Output of a DFT surrogate for known or invented materials.

BaMgGa3 (space group I-4m2) by ML-r2SCAN meta-GGA → shear modulus of elasticity 37.2 GPa
SrLa5SbSe7 (space group P1) by ML-r2SCAN meta-GGA → shear modulus of elasticity 28.1 GPa